## In₆SbO₁₂ (R-3)
ML-r2SCAN results
F_vib including zero-point energy at 50 K: 59.0 meV per atom

## CaGaBSe₆ (Cmc2₁)
ML-r²SCAN+rVV10 shifted to the HSE06 gap results
optical absorption edge at 10 μm⁻¹ (direct transitions only): 2.97 eV

## K₂CaTiSe₄ (P2/m)
ML-r²SCAN+SOC results
CB spin-splitting coefficient α: 0.0000 eV Å

## K₂Ba₃Cu₂Ga₂Se₁₀ (C2/m)
ML-r²SCAN+rVV10 results
estimated direct gap Eg^dir: 0.64 eV

## Sc₄Ni₃Pd (P4/mmm)
ML-r2SCAN results
localised surface plasmon Q factor (−ε1/ε2) for 633 nm light: 0.27

## YPS4 (P-1)
ML-r²SCAN+rVV10 and r²SCAN results
binding energy E_pol of a hole polaron: 66 meV

## NaNi₂Mo₈O₂₅ (Fmmm)
ML-r²SCAN+U shifted to the HSE06 gap results
optical absorption edge at 10 μm⁻¹ (direct transitions only): 1.54 eV

## InTa₂Nb₅ (I4/mmm)
ML-r2SCAN results
reflectivity (650 nm): 61.9 %

## ZrCu₃Ag₂Au₂ (P-43m)
ML-r2SCAN results
imaginary part of the interband dielectric function at 3 eV: 13.3

## Er₂Pt₁₂Si₇ (P-6)
ML-r2SCAN results
imaginary part of the interband dielectric function at 5 eV: 8.5

## Au₂In₂Sn (P6₃/mmc)
ML-r2SCAN results
density of states at the Fermi level with spin-orbit coupling: 0.325 per eV per atom

## Rb₂Gd₂MgSi₄O₁₂F₂ (P2₁/c)
ML-HSE06 results
estimated direct gap Eg^dir: 6.79 eV